Cs$_{9}$Rb$_{3}$Ge$_{2}$TeS$_{9}$ in C2/m
functional: ML-DFT-r2SCAN
Debye temperature: 148 K